Ca6Si2O (P3m1), Ca vacancy migration, ion charge: 1, path: the easiest by ML-r²SCAN on a learned potential's paths => migration barrier 0.45 eV
BaSnO3/LaYO3 heterojunction, coherently strained to (001)-oriented La0.5Bi0.5ScO3 by an ML model of a dielectric-dependent hybrid+SOC (remark: this method failed a lab check) => hole barrier from the first layer into the second -0.64 eV
DyFe2B2 (Fddd), (111) surface by ML-RPBE => adsorption energy of NH by RPBE -0.98 eV
KCaLuS3 (P21/m) by ML-r²SCAN+rVV10 => energy of formation -2.20 eV per atom
amorphous Si93Y7 oxynitride with 12% N by an ML model of a learned potential => density 2.52 g/cm³
BeVSi2 (P2_1) by ML-r²SCAN, quasi-harmonic to first order => mean linear thermal expansion at 300 K by r2SCAN 9.2 10⁻⁶/K
AuCa2Si2 (C2/m) by ML-DFT (r2SCAN) => shear modulus 44.0 GPa
Au4CrLu2Ca3C10 (Amm2) by ML-DFT-PBEsol => bulk modulus 110 GPa